ML-r2SCAN+rVV10 predicts that CsSiTe2 [I-42m] has an average electron effective mass of 0.58 m_0. ML-r2SCAN+rVV10 gives U3Si2CI3Cl3O5 [P-1] an average electron effective mass of 15.4 m_0. ML-r²SCAN predicts that Pb(OF)I [Pnma] has an average electron effective mass of 0.75 m_0. ML-r²SCAN predicts that Al2CoSe3S [P3m1] has an average electron effective mass of 6.9 m_0. ML-r²SCAN gives NaTaWN4 [Fmm2] an average electron effective mass of 0.61 m_0. ML-r2SCAN+rVV10 predicts that KTc2O4F7 [P2/c] has an average electron effective mass of 21.7 m_0. ML-r2SCAN+rVV10 predicts that C2Li6N6O2 [Cc] has an average electron effective mass of 2.12 m_0. ML-r²SCAN gives NdAl(BO3)2 [R-3] an average electron effective mass of 2.04 m_0. ML-r²SCAN gives MgGeAsP [I212121] an average electron effective mass of 0.35 m_0. ML-r2SCAN+rVV10 gives C9H12N2O5 [P21] an average electron effective mass of 8.5 m_0. ML-r2SCAN+rVV10 gives Sr4TeF6 [P63mc] an average electron effective mass of 0.61 m_0. ML-r²SCAN gives Zn3(BO3)2 [Pnnm] an average electron effective mass of 0.41 m_0.